Surrogate-model predictions (not calculations).

| Compound | Symmetry | System | Functional | Remark | Result |
|---|---|---|---|---|---|
| Sc<sub>2</sub>CoPt<sub>3</sub>As<sub>4</sub> | No. 115 | - | ML-DFT (r2SCAN) | - | longitudinal elastic wave velocity (v<sub>l</sub>) 4.17 km s⁻¹ |
| CdGa<sub>4</sub>P<sub>4</sub>Te | No. 160 | S-on-P substitution (S<sub>P</sub>) | ML-r2SCAN with HSE06 band edges | further charges may be stable | (0/1−) acceptor level below the conduction band 0.01 eV |
| Ba<sub>2</sub>Mg<sub>7</sub>Ta<sub>2</sub>Pt<sub>12</sub>Au<sub>2</sub> | No. 146 | - | ML-DFT (r2SCAN) | - | formation energy per atom including spin-orbit coupling -0.74 eV/atom |
| Tm2S3 | Pnma | at 300 K | ML-DFT (r2SCAN) | - | wavenumber below which vibrational modes carry 90% of the heat current 128 cm^-1 |
| K<sub>4</sub>AcSe<sub>3</sub>S<sub>2</sub> | No. 189 | T/K = 300 | ML-r2SCAN+rVV10 | - | anharmonic phonon line width in % of frequency (heat-capacity-weighted average) 3.95 |
| C12H34Cl2N4O2Ta2Pt | P-1 | - | ML-r2SCAN+rVV10 | - | density ρ 2.56 g/cm³ |
| NaCrO<sub>2</sub> | No. 166 | - | ML-r2SCAN+U | - | largest phonon band gap 8 cm^-1 |
| Hf2CoRhCu2Al2 | P-4m2 | - | ML-DFT (r2SCAN) | - | interband contribution to ε<sub>2</sub> at 0.5 eV 40.8 |